ML-r²SCAN predicts that K₃LaSb₂O₆ [No. 164] has an effective hole mass of 1.71 m_0.

ML-r2SCAN+rVV10 predicts that non-crystalline zirconium-carbon-hydrogen (49 at.% Zr, 48 at.% C and 3 at.% H, density 2.234 g/cm³) (remark: a learned potential made the glass) has a per-atom formation energy of -0.40 eV atom⁻¹.

ML-HSE06 with spin–orbit coupling gives Zn0.8125Cd0.1875S0.75Se0.25/MgS on ZnSe(001) (remark: this method failed a lab check) a CBO (MgS − Zn₀.₈₁₂₅Cd₀.₁₈₇₅S₀.₇₅Se₀.₂₅) of 0.72 eV.

ML-HSE06 gives ZnBe(SO₄)₂ [No. 12] a high-frequency dielectric constant ε∞ of 2.62.